These calculated values have been blurred a little, so none is exact.

Result for P for Si in plane 4 (site 7, with 4 Si as neighbours) at a contact of amorphous Ti0.50Si0.50 on Si, wide sample 5, approximate r²SCAN (VASP, unrelaxed, cells: 2) level, change in n-type Schottky barrier height: -0.4 eV.
If you need the change in n-type Schottky barrier height for the antimony dopant replacing silicon at site 1 of atomic plane 4 (coordinated by 4 Si) at the interface between silicon and amorphous Ni0.50Si0.50, sample 1, approximate r²SCAN (VASP, relaxed) gives about -0.69 eV.
Result for Sn_Si in the film at the a-Ti0.50Si0.50/Si interface (sample 8, site 5, neighbors: 6 Ti, 2 Si), approximate r²SCAN (VASP, relaxed, spin orbit: False) level, change in n-type Schottky barrier height: -0.03 eV.
As for a-Ti0.33(Si,Ge)0.67/Si0.5Ge0.5 contact sample 4 with Sb incorporated on Ge site 4 (layer 3, neighbouring atoms: 1 Ti, 1 Ge, 3 Si), the change in n-type Schottky barrier height with approximate r²SCAN (VASP, relaxed, force limit: 0.01, k points: 4, spin orbit: False) comes out at -0.44 eV.
Result for the P_Si defect coordinated to 1 Ge and 3 Si at site 1 in plane 3 of Si0.5Ge0.5/a-Ti0.33(Si,Ge)0.67 junction sample 3, approximate r²SCAN (VASP, relaxed) level, change in n-type Schottky barrier height: about -0.76 eV.
